Estimates, from a fitted model

# ML-estimated melting temperature [kelvins]; ML-estimated bulk modulus B [GPa]
CoH9C3 = 334 14.3
Pmma BeGeO3 = 1531 79
SrSiP2 = 1634 61
EuCo = 1055 38.3
InCl3 = 681 13.4
Sb3Pt2 (#164) = 1249 120
Bi4Au (#41) = 553 47.2
CsPr3Br10 = 950 22.0